Estimates for ideal, clean interfaces

With estimated r²SCAN+rVV10, we obtain for Cmcm TaB(001) on Pnma Mg2SiO4(100) (remark: this method failed a lab check: work of separation) an interfacial work of separation of 1.7 J m-2.

Calculations on RuAl(110) in contact with LiCl(001) with estimated r²SCAN+rVV10 (remark: this method failed a lab check: a work of adhesion's change between two substrates) yield an interfacial work of separation of 0.5 J m-2.